However they are worded, all statements below give machine-learned estimates of the named method's results, not calculations or measurements. Some random noise has been added.

Applied to substitutional Mg at the interface that Si(111) forms with Lu (remark: an idealized interface), ML-estimated r2SCAN gives the segregation energy (negative when the best interface site is more stable than a site inside the semiconductor) as -3.6 eV.
ML-estimated r2SCAN interface segregation energy for a single O interstitial located at the Si(001)/CoAl (CsCl type) boundary (remark: an idealized interface): -0.93 eV.
Here the segregation energy (best interface site versus semiconductor bulk, negative values favour pile-up) for the TaCr2/Si(111) interface with a single Al atom replacing Si (remark: an idealized interface) is given by ML-estimated r2SCAN as -1.6 eV.
At the ML-estimated r2SCAN level, the dopant segregation energy (positive if the dopant prefers the semiconductor interior to every interface site) for Pt2Ge on Ge(111) with substitutional Mg at the interface (remark: an idealized interface) is -1.9 eV.
According to ML-estimated r2SCAN, the bulk-to-interface segregation energy for Zr5Si3 on Si(111) with Ga on the Si sublattice at the interface (remark: an idealized interface) equals about -0.7 eV.
This section concerns one Bi atom in place of a host Si atom where Cr3Ge meets SiGe(001) (remark: an idealized interface), whose segregation energy per dopant atom in ML-estimated r2SCAN is -1.75 eV.
We consider the Co_i defect at an interface site in the Er3Si5/Ge(110) stack (remark: an idealized interface), for which the ML-estimated r2SCAN interface segregation energy (referenced to the dopant inside the semiconductor, negative if the best interface site attracts it) is -2.1 eV.
In the ML-estimated r2SCAN description of the Y2In/Si(001) interface with an interstitial Ni atom (remark: an idealized interface), the energy of segregation (dopant at the optimal interface site minus dopant in the semiconductor) is -1.5 eV.
ML-estimated r2SCAN predicts the interface segregation energy (referenced to the dopant inside the semiconductor, negative if the best interface site attracts it) for N at a site normally held by Si at the junction of Ta2AlC and Si(111) (remark: an idealized interface) to be -3.2 eV.
According to ML-estimated r2SCAN, the interfacial dopant segregation energy for the S-on-Ge substitution at the interface that Ge(001) forms with Yb3Ge5 (remark: an idealized interface) equals about -3.0 eV.
The short answer is that the ML-estimated r2SCAN dopant segregation energy (best interface site relative to the semiconductor interior, negative if the interface is preferred) for the Mn interstitial at the interface that Si(001) forms with Ta2B (remark: an idealized interface) is -2.2 eV.
For a system consisting of a single Te atom replacing Si at the interface of ScSi on Si(111) (remark: an idealized interface), the ML-estimated r2SCAN segregation energy is -2.26 eV.
In this work, the segregation energy (energy change on moving the dopant from inside the semiconductor to its most stable interface site) for the Nb3Ge/Si(111) interface with an extra Ni atom between lattice sites (remark: an idealized interface) at the ML-estimated r2SCAN level is -1.9 eV.
